According to ML-r2SCAN, K₄U₄VN₃O₂₄ [P-1] has an elastic constant (C33) of 56 GPa.